Machine-learning estimates, not calculations

* polar orthorhombic HfO2, substitutional Hf on the O site in the first coordination shell of the Te-on-O substitution: ML-estimated HSE06 pair binding energy (Hf_O(+6) + Te_O(+2) → Hf_O–Te_O(+8)) -0.44 eV